Rough figures, taken from calculations and perturbed at random

We ran approximate HSE06 on a single F atom replacing O paired with Ti substituting for Al at nearest-neighbour distance in α-Al2O3 (R-3c) and found that its E_C − ε(+1/0) is 2.42 eV.
We ran approximate HSE06 on Ba on the Hf sublattice paired with substitutional Al on the Hf site at nearest-neighbour distance in monoclinic HfO2 (remark: the host may rearrange around Al_Hf–Ba_Hf(0); the host may rearrange around Al_Hf–Ba_Hf(-1)) and found that its depth of the 0/-1 level below the CBM is 5.19 eV.
When C occupying one Si site in the first coordination shell of a single C interstitial in Si-I is calculated with approximate HSE06 (remark: at or just beyond a band edge in HSE06), the +1/0 transition level relative to the CBM (downward) is 1.39 eV.
When the first-neighbour pair formed by C at a site normally held by N and Be at a site normally held by B in cubic BN is calculated with approximate HSE06, the charge transition level (0/-1) below the conduction band minimum is 4.47 eV.
When C on O's site next to interstitial H in bixbyite In2O3 is calculated with approximate HSE06, the ε(+1/-1) measured down from the conduction band edge is 0.05 eV.
When an extra H atom between lattice sites and the As-on-Si substitution on neighbouring sites in low quartz (SiO2) is calculated with approximate HSE06, the 0/-2 level below the conduction band minimum is 0.89 eV.
When P on Si's site in hafnon (HfSiO4) is calculated with approximate HSE06 (remark: some electrons of P_Si(-3) may be the host's own; some electrons of P_Si(-5) may be the host's own; P_Si(-5) may not be converged), the depth of the -3/-5 level below the CBM is 0.23 eV.
We ran approximate HSE06 on a nearest-neighbor pair of an O vacancy and Ge replacing a Ga atom in beta-Ga2O3 (C2/m) (remark: at or just beyond a band edge in HSE06) and found that its +1/-1 transition level relative to the CBM (downward) is 0.49 eV.
When B on Si's site next to vanadium (V, which isn't a vacancy) on Si's site in 4H-SiC (P63mc) is calculated with approximate HSE06, the charge-state transition level (0/-) under the CBM is 1.51 eV.
When a nearest-neighbor pair of lanthanum on the zirconium site and calcium substituting for zirconium in monoclinic ZrO2 (P21/c) is calculated with approximate HSE06 (remark: the host may rearrange around Ca_Zr–La_Zr(+2); the host may rearrange around Ca_Zr–La_Zr(0)), the E_C − ε(+2/0) is 5.31 eV.